1. KBa2BiI2 (P-3m1): ML-r²SCAN+rVV10 incompressibility 19 GPa
2. Fm-3m LaS(100) on P-4m2 InGaP2(100) [zincblende (110)]: ML-r²SCAN+rVV10 with HSE06 band edges (remark: this method failed a lab check) electron Schottky barrier 0.9 eV
3. TiMn2B2 (I4/mmm): ML-r²SCAN, quasi-harmonic to first order mean linear thermal expansion coefficient at 300 K from r2SCAN 8 10⁻⁶/K
4. C12H15NO (0 0 1) surface (P2_1), from the bulk band edges: ML-r²SCAN+rVV10 ionization energy 5.2 eV
5. Sr2HfO4 (P4_2/ncm), La-for-Hf substitution (LaHf): an ML model of the study of a defect (r²SCAN, against HSE06's band edges, with one trapped carrier's self-interaction removed) (remark: further charges may be stable) ΔEf of the defect at midgap under optimal growth conditions for its formation 1.0 eV
6. amorphous Si67Al28Zr5 oxynitride with 13% N: ML-r²SCAN+rVV10 (remark: a learned potential made the glass) energy of formation -2.8 eV/atom
7. amorphous Zr0.6Al0.4O1.54N0.17 deposited on GaN: ML-r²SCAN with hybrid band edges (remark: a learned potential made the glass; this method failed a lab check) conduction-band offset (Zr0.6Al0.4O1.54N0.17 minus GaN) 1.5 eV
8. 1L WSe2 in contact with CoSi2 (110): ML-r²SCAN+rVV10 work per unit area to rigidly separate the interface 0.5 J/m^2
9. K0.5Ag0.5NbO3/SrSn0.25Ti0.75O3 heterojunction (substrate: SrTiO3(001)): an ML model of a dielectric-dependent hybrid + SOC (remark: this method failed a lab check) conduction-band offset (SrSn0.25Ti0.75O3 minus K0.5Ag0.5NbO3) 0.7 eV
10. Ra2AmScTeO8 (Fm-3m): ML-r²SCAN incompressibility 146 GPa
11. La3BiO6 (Ia-3), Cl-for-O substitution (ClO): ML-r²SCAN with HSE06 band edges (remark: further charges may be stable) acceptor level (0/−) above Ev 2.7 eV
12. cesium manganese chloride (R-3m), absolute temperature 300 K: ML-r²SCAN+U+rVV10 κL (isotopically pure) 0.8 W m-1 K-1
13. a-Al0.43Hf0.39Si0.18O1.785: ML-r²SCAN+rVV10 (remark: a learned potential made the glass) material density 5.8 g/cc
14. Ca2SbBr (C2/c): ML-r²SCAN+rVV10 effective mass of electrons 0.5 m0
15. Y3Ag2Ge4 (C2/m): ML-r²SCAN (remark: without LO-TO splitting) highest optical phonon frequency at Γ 247 1/cm
16. Na5V4O12F (P21/c): ML-r²SCAN+rVV10 formation energy per atom -2.5 eV/atom